Estimates for ideal, clean interfaces

With estimated r²SCAN+rVV10, we obtain for R-3 MgTiO3(01-12) with a P3221 SiO2(10-10) overlayer a separation work of 3.85 J/m². With estimated r²SCAN+rVV10, we obtain for I-42d CuGaS2(110) with a Pm-3m TiIr3(110) overlayer (remark: this method failed a lab check: work of separation) a separation work of 2.66 J/m². With estimated r²SCAN+rVV10, we obtain for a Pb(111)/TiN(001) stack (remark: this method has passed no lab check, and failed one on pairs that react) an ideal work of separation (W_sep) of 0.89 J/m². With estimated r²SCAN+rVV10, we obtain for I-42d AgGaTe2(101) with a F-43m AlAs(110) overlayer a separation work of 0.66 J/m². Calculations on P42/mnm MoO2(100) with an I4/mcm Fe2B(101) overlayer with estimated r²SCAN+rVV10 yield a separation work of 1.82 J/m². With estimated r²SCAN+rVV10, we obtain for Fm-3m Ni(110) with a Fd-3m LuIr2(110) overlayer a separation work of 3.91 J/m². With estimated r²SCAN+rVV10, we obtain for Pm-3m FeNi3(100) with a P-6m2 MoC(10-10) overlayer a separation work of 5.55 J/m². With estimated r²SCAN+rVV10, we obtain for Fm-3m Ir(100) on Pm-3m BaSnO3(110) (remark: this method failed a lab check: work of separation) a separation work of 2.24 J/m².